Compound	Symmetry	System	Functional	Remark	Result
Ca4Ti13N21	P3	-	ML-r²SCAN	-	predicted VBM–CBM gap 0.00 eV
orthorhombic Ge₁₀Cl₁₀F₆N₂Ti	Ibam	-	ML-r²SCAN+rVV10	-	me* 8.2 m₀
Mo3P on 4H-SiC(000-1)	-	-	ML-r²SCAN	-	areal energy density of the interface 1.88 J m⁻²
GeTe(100) [Fm3̄m]/ZnTe(100) [F4̄3m] junction	-	-	ML-r²SCAN+rVV10	this method failed a lab check	work of separation per unit area 0.49 J m⁻²
ZnCdTe (Zn fraction 0.0625)–ZnMgTe (Zn fraction 0.25) heterointerface (substrate: Zn₀.₆₂₅Cd₀.₃₇₅Te(001))	-	-	ML-HSE06 + SOC	this method failed a lab check	conduction band offset (second layer relative to the first layer) 0.80 eV
Tl(0001)/ZnGa₂O₄(001)	-	-	ML-r²SCAN+rVV10 with HSE06 band edges	-	φBn 0.70 eV
BaZrS3	Pnma	at 300 K	ML-r²SCAN	-	isotopically pure κph 1.70 W/mK
Ti3ZrS8	R-3m	-	ML-r²SCAN+rVV10	-	modulus of rigidity 22.5 GPa
GaAs(001) with a TaGe₂ overlayer	-	-	ML-r²SCAN	-	areal energy density of the interface 1.21 J m⁻²
ScPd3 on β-Ga2O3(001)	-	-	ML-r²SCAN with HSE06 band edges	this method failed a lab check	φBn 0.11 eV
C12H8FeN10	C2/m	-	ML-HSE06	-	high-frequency dielectric constant 2.97
hexagonal V₂MgN	P6₃/mmc	magnesium–vanadium anti-site defect pair, charge: 0	ML-r²SCAN	-	defect formation energy E_form of a closely spaced antisite pair 1.79 eV